Surrogate-model predictions

{"formula": "Hf1 O4 Zr1", "sg": "Pc", "case": "Zn incorporated on the Zr sublattice next to Sc incorporated on the Hf sublattice, an ordered alloy", "xc": "surrogate HSE06 hybrid DFT", "remark": "shallow levels aren't counted", "(3-/-) CTL above the VBM [eV]": 1.49}
{"formula": "monoclinic HfO2", "sg": "P21/c", "case": "Sc on Hf's site next to Si on O's site", "xc": "surrogate HSE06 hybrid DFT", "E_bind (neutral pair from neutral constituents, energy released on pairing) [eV]": 3.08}
{"formula": "monoclinic ZrO₂", "sg": "P2₁/c", "case": "Cu interstitial next to W incorporated on the Zr sublattice", "xc": "ML-predicted HSE06 hybrid DFT", "E_bind (W(Zr)⁰ + Cuᵢ⁰ -> (W(Zr)-Cuᵢ)⁰, energy released on pairing) [eV]": 0.7}
{"formula": "bixbyite In2O3", "sg": "Ia-3", "case": "interstitial F next to interstitial N", "xc": "ML-HSE06 hybrid DFT", "E_bind (Fᵢ⁻ + Nᵢ²⁺ -> (Fᵢ-Nᵢ)⁺, energy released on pairing) [eV]": 1.14}
{"formula": "wurtzite GaN", "sg": "P63mc", "case": "Mn on Ga's site next to interstitial vanadium (V, which isn't a vacancy)", "xc": "estimated HSE06 hybrid DFT", "remark": "shallow levels aren't counted", "(0/+) CTL above the VBM [eV]": 2.63}
{"formula": "β-Ga₂O₃", "case": "Te incorporated on the O sublattice next to Al incorporated on the Ga sublattice", "xc": "surrogate HSE06 hybrid DFT", "E_bind (Al(Ga)⁰ + Te(O)²⁺ -> (Al(Ga)-Te(O))²⁺, energy released on pairing) [eV]": 0.09}
{"formula": "4H-SiC", "case": "Ni interstitial next to F incorporated on the C sublattice", "xc": "surrogate HSE06 hybrid DFT", "remark": "shallow levels aren't counted", "(+/2+) CTL above the VBM [eV]": 1.05}
{"formula": "alpha-Al₂O₃", "case": "Ta incorporated on the Al sublattice next to N incorporated on the O sublattice", "xc": "ML-HSE06 hybrid DFT", "E_bind (N(O)³⁺ + Ta(Al)²⁺ -> (N(O)-Ta(Al))⁵⁺, energy released on pairing) [eV]": -2}
{"formula": "sphalerite (ZnS)", "case": "Cr interstitial next to C incorporated on the S sublattice", "xc": "ML-HSE06 hybrid DFT", "E_bind (C(S)⁰ + Crᵢ²⁺ -> (C(S)-Crᵢ)²⁺, energy released on pairing) [eV]": 1.2}
{"formula": "Sc2O3", "sg": "Ia-3", "case": "vanadium migration by the interstitial mechanism, bixbyite, charge +1", "xc": "ML-estimated HSE06 hybrid DFT", "migration barrier [eV]": 1.9}
{"formula": "ZrN", "sg": "Fm-3m", "case": "Pt migration by the vacancy mechanism, rock-salt, on Zr's site, paired with a vacancy of Zr", "xc": "estimated r2SCAN meta-GGA", "migration barrier [eV]": 3.56}
{"formula": "diamond cubic Si", "sg": "Fd3̄m", "case": "vanadium interstitial next to a substitutional Sn impurity", "xc": "ML-HSE06 hybrid DFT", "remark": "shallow levels aren't counted", "(0/+) CTL above the VBM [eV]": 1.02}